Estimated by a model fitted to DFT

Crystal, Case, Method, Remark, Transition level above valence band (+2/+1) [eV]
m-HfO2, La on Hf's site next to interstitial Na, estimated HSE06, shallow levels aren't counted, 0.2